A fitted model's guesses for real and hypothetical materials (not simulated directly).

K9LiSi3F22 (space group Cm) by ML-r2SCAN + SOC -> energy separation of the spin-split valence bands 0.06 meV
Cu3Ba2VO6 (space group R-3c) by ML-r2SCAN + SOC -> energy separation of the spin-split valence bands 0.00 meV